Estimates, from a fitted model

Columns: ML-estimated band gap [eV]; ML-estimated Debye temperature Θ_D [kelvin]; ML-estimated hardness [HV]; ML-estimated incompressibility [GPa]
Ag₂FeSe₄Sn is 1.0 180 160 48.0
Ge₂Sb₂Te₂S₃ is 1.0 200 100 37.1
Sn₀.₂₅Ge₀.₇₅P₂Se₆ is 1.8 160 130 20.2
Ag₂S₀.₀₂O₀.₉₈ is 1.7 140 110 75
CsNdSe₂ (cesium neodymium selenide) is 2.9 200 160 36.4
AgBe₂AlS₄ (silver beryllium aluminum sulfide) (space group I4̄2m) is 3.8 410 470 90
Li₀.₆Rb₂.₄AsO₄ is 5.1 250 190 35.7
LiNdO₂ (lithium neodymium oxide) is 5.1 420 568 108